{"formula": "Ba10Al6Si13N30", "sg": "P1", "xc": "ML-DFT (r2SCAN)", "E_f [eV/atom]": -1.4}
{"formula": "TmLuB2O7", "sg": "Pc", "xc": "ML-r2SCAN+rVV10", "bulk modulus B [GPa]": 142}
{"formula": "Sc5Se6S2", "sg": "R-3m", "xc": "ML-r2SCAN+rVV10", "E_f [eV/atom]": -1.8}
{"formula": "Cu2NF", "sg": "I41/amd", "xc": "ML-r2SCAN+rVV10", "bulk modulus B [GPa]": 110}